In0.1875Al0.6875Ga0.125N/Ga0.9375In0.0625N interface, pseudomorphic on GaN(0001) / ML-HSE06 + SOC (remark: this method failed a lab check) / conduction band offset (In0.0625Ga0.9375N relative to In0.1875Al0.6875Ga0.125N): -0.4 eV
In0.875Al0.125As/AlP0.375As0.625 interface, pseudomorphic on GaP(110) / ML-HSE06 + SOC (remark: this method failed a lab check) / conduction band offset (AlAs0.625P0.375 relative to Al0.125In0.875As): 0.4 eV
InP/GaSb0.375As0.625 interface, pseudomorphic on In0.75Al0.25As(001) / ML-HSE06 + SOC (remark: this method failed a lab check) / conduction band offset (GaAs0.625Sb0.375 relative to InP): 0.0 eV
Al0.6875Ga0.3125As0.3125P0.6875/Ga0.9375Al0.0625P interface, pseudomorphic on GaAs(001) / ML-HSE06 + SOC (remark: this method failed a lab check) / conduction band offset (Al0.0625Ga0.9375P relative to Al0.6875Ga0.3125As0.3125P0.6875): 0.1 eV
Ga0.6875Al0.3125As/Ga0.125In0.875P interface, pseudomorphic on InAs(001) / ML-HSE06 + SOC (remark: this method failed a lab check) / conduction band offset (In0.875Ga0.125P relative to Al0.3125Ga0.6875As): 0.0 eV
AlAs/MgSe interface, pseudomorphic on Ge(110) / ML-HSE06 + SOC (remark: this method failed a lab check) / conduction band offset (MgSe relative to AlAs): 0.1 eV
Al0.0625Ga0.9375As0.5625Sb0.4375/InP interface, pseudomorphic on InP(001) / ML-HSE06 + SOC (remark: this method failed a lab check) / conduction band offset (InP relative to Al0.0625Ga0.9375As0.5625Sb0.4375): -0.2 eV
In0.125Ga0.875As0.4375Sb0.5625/In0.25Al0.25Ga0.5P0.5625Sb0.4375 on GaAs(001) / ML-HSE06 + SOC (remark: this method failed a lab check) / conduction band offset (In0.25Al0.25Ga0.5P0.5625Sb0.4375 relative to In0.125Ga0.875As0.4375Sb0.5625): 0.1 eV
In0.25Ga0.75As0.1875Sb0.8125/Hg0.4375Zn0.125Mg0.4375S0.75Te0.25 on GaSb(001) / ML-HSE06 + SOC (remark: this method failed a lab check) / conduction band offset (Hg0.4375Zn0.125Mg0.4375S0.75Te0.25 relative to In0.25Ga0.75As0.1875Sb0.8125): -0.2 eV
Ga0.625In0.375As/AlP0.4375As0.5625 interface, pseudomorphic on GaAs(001) / ML-HSE06 + SOC (remark: this method failed a lab check) / conduction band offset (AlAs0.5625P0.4375 relative to In0.375Ga0.625As): 0.2 eV
InAs/InP0.8125As0.1875 interface, pseudomorphic on InAs(001) / ML-HSE06 + SOC (remark: this method failed a lab check) / conduction band offset (InAs0.1875P0.8125 relative to InAs): 0.4 eV
GaSb0.6875P0.3125/Al0.0625Ga0.9375As0.5625Sb0.4375 interface, pseudomorphic on Al0.4375Ga0.5625As(001) / ML-HSE06 + SOC (remark: this method failed a lab check) / conduction band offset (Al0.0625Ga0.9375As0.5625Sb0.4375 relative to GaP0.3125Sb0.6875): 0.0 eV
In0.25Al0.25Ga0.5As/GaAs interface, pseudomorphic on Al0.5Ga0.5P(001) / ML-HSE06 + SOC (remark: this method failed a lab check) / conduction band offset (GaAs relative to In0.25Al0.25Ga0.5As): 0.1 eV
In0.1875Al0.0625Ga0.75As/Ge interface, pseudomorphic on GaAs(001) / ML-HSE06 + SOC (remark: this method failed a lab check) / conduction band offset (Ge relative to In0.1875Al0.0625Ga0.75As): 0.1 eV
Al0.8125Ga0.1875As0.9375P0.0625/In0.25Al0.5625Ga0.1875As0.75P0.25 interface, pseudomorphic on GaAs0.875Sb0.125(001) / ML-HSE06 + SOC (remark: this method failed a lab check) / conduction band offset (In0.25Al0.5625Ga0.1875As0.75P0.25 relative to Al0.8125Ga0.1875As0.9375P0.0625): 0.1 eV
In0.125Al0.8125Ga0.0625N/Ga0.9375In0.0625N interface, pseudomorphic on GaN(0001) / ML-HSE06 + SOC (remark: this method failed a lab check) / conduction band offset (In0.0625Ga0.9375N relative to In0.125Al0.8125Ga0.0625N): -0.7 eV
Ga0.3125In0.6875As/AlAs interface, pseudomorphic on InP(001) / ML-HSE06 + SOC (remark: this method failed a lab check) / conduction band offset (AlAs relative to In0.6875Ga0.3125As): 0.7 eV
GaSb/In0.5Al0.5As0.5P0.5 on GaSb(001) / ML-HSE06 + SOC (remark: this method failed a lab check) / conduction band offset (In0.5Al0.5As0.5P0.5 relative to GaSb): -0.1 eV
Ge0.375Si0.625/Al0.625Ga0.375As0.875Sb0.125 interface, pseudomorphic on Si0.625Ge0.375(001) / ML-HSE06 + SOC (remark: this method failed a lab check) / conduction band offset (Al0.625Ga0.375As0.875Sb0.125 relative to Si0.625Ge0.375): 0.2 eV
In0.125Al0.625Ga0.25N/In0.25Al0.125Ga0.625N on GaN(0001) / ML-HSE06 + SOC (remark: this method failed a lab check) / conduction band offset (In0.25Al0.125Ga0.625N relative to In0.125Al0.625Ga0.25N): -0.8 eV
Al0.3125Ga0.6875As0.8125Sb0.1875/Al0.6875In0.3125As interface, pseudomorphic on GaP(001) / ML-HSE06 + SOC (remark: this method failed a lab check) / conduction band offset (In0.3125Al0.6875As relative to Al0.3125Ga0.6875As0.8125Sb0.1875): -0.3 eV
In0.1875Al0.25Ga0.5625As/GaP0.375As0.625 interface, pseudomorphic on GaAs0.25P0.75(001) / ML-HSE06 + SOC (remark: this method failed a lab check) / conduction band offset (GaAs0.625P0.375 relative to In0.1875Al0.25Ga0.5625As): 0.2 eV
In0.125Ga0.875As0.8125P0.1875/Hg0.125Mg0.875S0.5625Se0.4375 interface, pseudomorphic on InP(001) / ML-HSE06 + SOC (remark: this method failed a lab check) / conduction band offset (Hg0.125Mg0.875S0.5625Se0.4375 relative to In0.125Ga0.875As0.8125P0.1875): 0.4 eV
In0.625Ga0.375As/Al0.25Ga0.75As0.5625Sb0.4375 on InP(001) / ML-HSE06 + SOC (remark: this method failed a lab check) / conduction band offset (Al0.25Ga0.75As0.5625Sb0.4375 relative to In0.625Ga0.375As): 0.7 eV